formula  theory  remark  result
junction between CaSnO3 and AgNb0.75Ta0.25O3, (001) orientation, at the in-plane lattice constant of CaZr0.25Hf0.75O3  an ML model of a dielectric-dependent hybrid+SOC  this method failed a lab check  electron barrier from CaSnO3 into AgTa0.25Nb0.75O3 -0.93 eV
junction between Pb0.5Ca0.5HfO3 and SrHfO3, (001) orientation, at the in-plane lattice constant of SrHfO3  an ML model of a dielectric-dependent hybrid+SOC  this method failed a lab check  electron barrier from Ca0.5Pb0.5HfO3 into SrHfO3 0.57 eV
K0.5Na0.5NbO3/SrHf0.25Sn0.75O3 on SrTiO3(001)  an ML model of a dielectric-dependent hybrid+SOC  this method failed a lab check  electron barrier from K0.5Na0.5NbO3 into SrHf0.25Sn0.75O3 2.05 eV
junction between NaTaO3 and SrZrO3, (001) orientation, at the in-plane lattice constant of BaTiO3  an ML model of a dielectric-dependent hybrid+SOC  this method failed a lab check  electron barrier from NaTaO3 into SrZrO3 1.47 eV
junction between SrTiO3 and PbGeO3, (001) orientation, at the in-plane lattice constant of NdGaO3  an ML model of a dielectric-dependent hybrid+SOC  this method failed a lab check  electron barrier from SrTiO3 into PbGeO3 -1.94 eV
junction between BaTiO3 and CaZrO3, (001) orientation, at the in-plane lattice constant of LSAT  an ML model of a dielectric-dependent hybrid+SOC  this method failed a lab check  electron barrier from BaTiO3 into CaZrO3 2.29 eV
junction between β-Ga1.75In0.25O3 and β-Al0.25In0.5Ga1.25O3, (010) orientation, at the in-plane lattice constant of β-Al0.25Ga1.75O3  an ML model of a dielectric-dependent hybrid+SOC  this method failed a lab check  electron barrier from β-In0.25Ga1.75O3 into β-Al0.25In0.5Ga1.25O3 -0.09 eV
junction between β-Ga0.75Al1.25O3 and β-Al1.25In0.25Ga0.5O3, (−201) orientation, at the in-plane lattice constant of β-Ga2O3  an ML model of a dielectric-dependent hybrid+SOC  this method failed a lab check  electron barrier from β-Al1.25Ga0.75O3 into β-Al1.25In0.25Ga0.5O3 -0.24 eV
junction between β-Al0.75In0.5Ga0.75O3 and β-Al0.25In0.25Ga1.5O3, (010) orientation, at the in-plane lattice constant of β-Ga2O3  an ML model of a dielectric-dependent hybrid+SOC  this method failed a lab check  electron barrier from β-Al0.75In0.5Ga0.75O3 into β-Al0.25In0.25Ga1.5O3 0.03 eV
junction between SrTi0.5Hf0.5O3 and Sr0.5Pb0.5Zr0.5Sn0.5O3, (001) orientation, at the in-plane lattice constant of SrTiO3  an ML model of a dielectric-dependent hybrid+SOC  this method failed a lab check  electron barrier from SrHf0.5Ti0.5O3 into Sr0.5Pb0.5Zr0.5Sn0.5O3 0.28 eV
junction between La0.5Bi0.5Al0.25Sc0.75O3 and CaTiO3, (001) orientation, at the in-plane lattice constant of NaSbO3  an ML model of a dielectric-dependent hybrid+SOC  this method failed a lab check  electron barrier from La0.5Bi0.5Al0.25Sc0.75O3 into CaTiO3 -0.65 eV
junction between KNb0.5Ta0.5O3 and Pb0.5Ba0.5SnO3, (001) orientation, at the in-plane lattice constant of SrTiO3  an ML model of a dielectric-dependent hybrid+SOC  this method failed a lab check  electron barrier from KTa0.5Nb0.5O3 into Ba0.5Pb0.5SnO3 0.18 eV
junction between β-In0.5Al0.5GaO3 and β-Ga1.75Al0.25O3, (−201) orientation, at the in-plane lattice constant of β-Ga2O3  an ML model of a dielectric-dependent hybrid+SOC  this method failed a lab check  electron barrier from β-Al0.5In0.5GaO3 into β-Al0.25Ga1.75O3 0.07 eV
junction between SrTi0.5Zr0.5O3 and Ag0.5K0.5TaO3, (001) orientation, at the in-plane lattice constant of SrTiO3  an ML model of a dielectric-dependent hybrid+SOC  this method failed a lab check  electron barrier from SrZr0.5Ti0.5O3 into K0.5Ag0.5TaO3 -0.71 eV
junction between NaNbO3 and Sr0.5Ba0.5TiO3, (001) orientation, at the in-plane lattice constant of PrScO3  an ML model of a dielectric-dependent hybrid+SOC  this method failed a lab check  electron barrier from NaNbO3 into Ba0.5Sr0.5TiO3 0.27 eV
β-Al0.75In0.25GaO3/β-AlLuO3 on β-Al0.75In0.25GaO3(001)  an ML model of a dielectric-dependent hybrid+SOC  this method failed a lab check  electron barrier from β-Al0.75In0.25GaO3 into β-AlLuO3 1.63 eV
junction between β-Al0.75In0.5Ga0.75O3 and β-Ga1.5Al0.5O3, (001) orientation, at the in-plane lattice constant of β-Al0.75In0.25GaO3  an ML model of a dielectric-dependent hybrid+SOC  this method failed a lab check  electron barrier from β-Al0.75In0.5Ga0.75O3 into β-Al0.5Ga1.5O3 0.32 eV
La0.5Y0.5Ga0.5Lu0.5O3/LaAl0.5Sc0.5O3 on BiAl0.75Ga0.25O3(001)  an ML model of a dielectric-dependent hybrid+SOC  this method failed a lab check  electron barrier from La0.5Y0.5Ga0.5Lu0.5O3 into LaAl0.5Sc0.5O3 -0.53 eV
junction between Y0.5Bi0.5Al0.25In0.75O3 and AgNbO3, (001) orientation, at the in-plane lattice constant of Ba0.5Sr0.5TiO3  an ML model of a dielectric-dependent hybrid+SOC  this method failed a lab check  electron barrier from Y0.5Bi0.5Al0.25In0.75O3 into AgNbO3 -1.98 eV
junction between β-Al0.5In0.25Ga1.25O3 and β-Ga0.75Al1.25O3, (010) orientation, at the in-plane lattice constant of β-Al0.25Ga1.75O3  an ML model of a dielectric-dependent hybrid+SOC  this method failed a lab check  electron barrier from β-Al0.5In0.25Ga1.25O3 into β-Al1.25Ga0.75O3 1.10 eV
AgTaO3/SrHfO3 on KTaO3(001)  an ML model of a dielectric-dependent hybrid+SOC  this method failed a lab check  electron barrier from AgTaO3 into SrHfO3 2.16 eV
junction between β-Al0.75In0.5Ga0.75O3 and β-AlGaO3, (−201) orientation, at the in-plane lattice constant of β-Al0.75Ga1.25O3  an ML model of a dielectric-dependent hybrid+SOC  this method failed a lab check  electron barrier from β-Al0.75In0.5Ga0.75O3 into β-AlGaO3 0.77 eV
junction between KNbO3 and PbSn0.75Hf0.25O3, (001) orientation, at the in-plane lattice constant of BaZr0.75Sn0.25O3  an ML model of a dielectric-dependent hybrid+SOC  this method failed a lab check  electron barrier from KNbO3 into PbHf0.25Sn0.75O3 1.04 eV
junction between β-Ga1.75In0.25O3 and β-Al0.25In0.25Ga1.5O3, (−201) orientation, at the in-plane lattice constant of β-Al1.25In0.5Ga0.25O3  an ML model of a dielectric-dependent hybrid+SOC  this method failed a lab check  electron barrier from β-In0.25Ga1.75O3 into β-Al0.25In0.25Ga1.5O3 0.14 eV